Machine-learning estimates, not calculations

According to ML-estimated HSE06, the Be_B-Cu_i pair in bulk hexagonal BN has a neutral-state association energy of 5.46 eV.